formula	theory	remark	separation work [J/m^2]
Pd(001) on top of Ni₂B(101) (CuAl2 type)	ML-r2SCAN+rVV10	this method failed a lab check	4.10